Estimates, from a fitted model

# ML-estimated band gap [eV]; ML-estimated static dielectric constant; ML-estimated volume per atom [Å^3]; ML-estimated thermal conductivity k [W/(m K)]; ML-estimated melting point [K]
Cu0.18Sr0.82Ga2O4: 3.42 11.2 13.1 2.8 1800
Cs4CuSb1.92Bi0.08Cl12 (C2/m): 1.25 9.4 31 0.38 710
SmNaAs2S6: 2.04 14.2 23 0.8 920
CaTa1.9V2.1O11 (P6322): 2.68 22.3 14.2 2.7 1700
Mg5Rb2As4S16: 2.52 8.5 24 1.4 930
Tl2Mn3Se4: 1.50 23.0 25 1.0 1200
AlBaSbTe (R3m): 1.48 13.4 35 1.8 1400
KGaBa4S6: 3.24 11.7 29 1.0 1600
SrSn0.99Fe0.01O3: 4.06 17.2 13.0 4.6 2200
Zn0.7Li0.3Ga0.8Ge1.2N3: 3.19 9.9 11.5 12 1700
Ag3Ta2Se11: 1.20 11.1 25 1.0 990
SmSr2N2F: 1.93 25.3 18.4 1.5 1700
As1.8P0.2O3: 4.15 8.5 15.5 1.8 650
Ag0.92Li0.08AlO2: 3.48 10.5 11.2 6.3 1700
TiLaAgS4: 1.13 32.7 21 0.66 1400
GaHo3LiBr13: 4.28 7.5 31 0.49 740